Learned estimates of DFT results for real and hypothetical materials (not first-principles results):

[ML-r2SCAN] (100) La2Pt4ZnV3 surface (P-4m2): γ_surf = 1.47 J/m²
[ML-r²SCAN+rVV10] (011) Zr4PbN2 surface (Cmcm): γ_surf = 1.73 J/m²
[ML-r2SCAN] (40-1) Ti6NiPd5 surface (C2/m): γ_surf = 1.83 J/m²
[ML-RPBE] (112) Ag3SbS4 surface (I-42m): γ_surf = 0.12 J/m²
[ML-r2SCAN] (20-21) Ta3VB8 surface (P6/mmm): γ_surf = 2.05 J/m²
[ML-PBEsol] Se2VO (P63/mmc), (10-12) surface: γ_surf = 0.27 J/m²
[ML-r2SCAN] (110) Nb4SiB surface (P4/mcc): γ_surf = 2.86 J/m²
[ML-r²SCAN+rVV10] (010) AgPH2Se4 surface (P1): γ_surf = 0.22 J/m²
[ML-r2SCAN] (201) Pd6ReAu surface (Pm-3): γ_surf = 1.71 J/m²
[ML-r²SCAN+rVV10] MoAsTe2 (P4/mmm), (101) surface: γ_surf = 0.40 J/m²
[ML-r2SCAN] Zn16PdPt3C4 (P3m1), (01-11) surface: γ_surf = 1.10 J/m²
[ML-r²SCAN+rVV10] (110) CsDyCoS3 surface (Cmcm): γ_surf = 0.59 J/m²